# Machine-learning estimates for materials that may not exist (not simulated directly)

a NbPtSi/SiGe(110) stack was studied in ML-DFT (r2SCAN), where its interfacial energy equals 1.11 J m-2.